# Machine-learning estimates for possibly hypothetical materials

When trigonal SrMg2N2 (10-11) grown on cubic NdPdBi (110), fit 2 is calculated with ML-r²SCAN+rVV10 (remark: this method failed a lab check), the ideal work of separation (W_sep) is 0.96 J/m².
When P-43m Cu3VS4(110) on P42/mnm SnO2(110) is calculated with ML-r²SCAN+rVV10 (remark: this method failed a lab check), the ideal work of separation (W_sep) is 0.96 J/m².
When cubic LaPt2 (111) grown on rhombohedral Sb2Te3 (0001) is calculated with ML-r²SCAN+rVV10 (remark: this method failed a lab check), the ideal work of separation (W_sep) is 1.84 J/m².
When Fm-3m NaF(100) on R-3m CuCrO2(1-102) is calculated with ML-r²SCAN+rVV10 (remark: this method failed a lab check), the ideal work of separation (W_sep) is 0.70 J/m².
We ran ML-r²SCAN+rVV10 on F-43m AlP(110) on Fd-3m ZnAl2O4(110) (remark: this method failed a lab check) and found that its ideal work of separation (W_sep) is 1.80 J/m².
We ran ML-r²SCAN+rVV10 on P63/mmc TlInS2(0001) on P63mc ZnO(10-10) (remark: this method failed a lab check) and found that its ideal work of separation (W_sep) is 0.47 J/m².
When cubic ZrRu (100) grown on monoclinic GdNbO4 (010) is calculated with ML-r²SCAN+rVV10 (remark: this method failed a lab check), the ideal work of separation (W_sep) is 1.80 J/m².
When Fm-3m KF(100) on Fm-3m PtIn2(111), fit 3 is calculated with ML-r²SCAN+rVV10 (remark: this method failed a lab check), the ideal work of separation (W_sep) is 0.40 J/m².